Ga vacancy (V_Ga) diffusion in Mg3ZnGa3AsO11 in Cc, no. 9 (ion charge: 3, path: the easiest) was studied in ML-r²SCAN on a learned potential's paths, where its migration barrier equals 1.31 eV.
R-3m KHoS2(10-14)/P-43m Cu3NbSe4(100) was studied in ML-r²SCAN+rVV10 (remark: this method failed a lab check), where its work of separation equals 0.88 J/m².
HoScGa in Pnma, no. 62 was studied in ML-r2SCAN meta-GGA, where its formation energy equals -0.56 eV per atom.
Within ML-r2SCAN meta-GGA, the Al2IrNb3O12(013) surface in P21/c, no. 14 is found to have a surface energy of 1.29 J/m².
Within ML-r²SCAN+rVV10, amorphous 65.8MgO-30.2Bi2O3-4La2O3 (mol%) (remark: a learned potential made the glass) is found to have a Young's modulus of 67 GPa.
GaSb(001) covered by Nb was studied in ML-r2SCAN meta-GGA, where its interface energy equals 0.48 J/m².
Within an ML model of the study of adsorption in HSE06+D4 (starting from r²SCAN's structures), the CrSc(101) surface in Pnma, no. 62 is found to have an adsorption energy of H by HSE06+D4 of -1.21 eV.
Within ML-r2SCAN meta-GGA, Sr2YCr3Cd3 in P-6m2, no. 187 is found to have an estimated band gap of 0.00 eV.